Estimates from a network trained on simulations for materials that may not exist:

According to ML-r²SCAN, Co1 Cu1 Ga2 Sr1 (space group #119) has a R(650 nm) of 58.0 %.
According to ML-r²SCAN, C1 Fe2 Pd2 (space group #164) has a R(650 nm) of 57.9 %.
According to ML-r²SCAN, Au6 Ca1 Y5 (space group #65) has a R(650 nm) of 59.7 %.
According to ML-r²SCAN, Ag1 Bi2 Zr6 (space group #189) has a R(650 nm) of 53.6 %.
According to ML-r²SCAN, B2 Gd1 Pd3 (space group #191) has a R(650 nm) of 55.9 %.
At the ML-r²SCAN level, Ag2 In3 La2 (space group #63) shows a R(650 nm) of 52.7 %.
According to ML-r²SCAN+U, Al1 Ca3 Mn2 O9 (space group #164) has a R(650 nm) of 15.9 %.
According to ML-r²SCAN, Al2 Fe8 Mg1 (space group #71) has a R(650 nm) of 58.3 %.
At the ML-r²SCAN level, Cu1 Hf1 Ni1 Rh1 (space group #216) shows a R(650 nm) of 51.8 %.
At the ML-r²SCAN level, La3IrAg2In3 (space group P-62m) shows a R(650 nm) of 53.3 %.
At the ML-r²SCAN+rVV10 level, CaLaBi6 (space group P4/mmm) shows a R(650 nm) of 72.7 %.
According to ML-r²SCAN+rVV10, Pb1 S6 Ta2 (space group #223) has a R(650 nm) of 35.8 %.